{"compound": "Bi2AsCrO6", "space_group": "R3, no. 146", "system": "at 300 kelvin", "method": "ML-r²SCAN+U", "lattice thermal diffusivity [mm²/s]": 1.3}
{"compound": "Y6TeO12", "space_group": "R-3, no. 148", "system": "at 300 kelvin", "method": "ML-r²SCAN", "lattice thermal diffusivity [mm²/s]": 2.9}
{"compound": "Sr3MnTiO7", "space_group": "I4mm, no. 107", "system": "at 300 kelvin", "method": "ML-r²SCAN+U", "lattice thermal diffusivity [mm²/s]": 2.3}
{"compound": "Li2FeSnTe4", "space_group": "I-42m, no. 121", "system": "at 300 kelvin", "method": "ML-r²SCAN", "lattice thermal diffusivity [mm²/s]": 3.6}
{"compound": "Mg2CdSnSe3S", "space_group": "P1", "system": "at 300 K", "method": "ML-r²SCAN+rVV10", "lattice thermal diffusivity [mm²/s]": 1.3}
{"compound": "Ag2MgP2Se6", "space_group": "Pmm2, no. 25", "system": "at 300 kelvin", "method": "ML-r²SCAN+rVV10", "lattice thermal diffusivity [mm²/s]": 0.38}
{"compound": "ZnAuF4", "space_group": "P-1, no. 2", "system": "at 300 kelvin", "method": "ML-r²SCAN", "lattice thermal diffusivity [mm²/s]": 0.9}
{"compound": "Y2BSbO7", "space_group": "Imma, no. 74", "system": "at 300 kelvin", "method": "ML-r²SCAN", "lattice thermal diffusivity [mm²/s]": 1.5}
{"compound": "Tl2BeO2", "space_group": "I4/mmm", "system": "at 300 K", "method": "ML-r²SCAN", "lattice thermal diffusivity [mm²/s]": 0.9}
{"compound": "NaSb2O4", "space_group": "R-3, no. 148", "system": "at 300 kelvin", "method": "ML-r²SCAN", "lattice thermal diffusivity [mm²/s]": 1.1}
{"compound": "KSb2(PO4)(SO4)2", "space_group": "P-1", "system": "at 300 K", "method": "ML-r²SCAN", "lattice thermal diffusivity [mm²/s]": 0.4}
{"compound": "RbSmO2", "space_group": "R-3m, no. 166", "system": "at 300 kelvin", "method": "ML-r²SCAN", "lattice thermal diffusivity [mm²/s]": 3.1}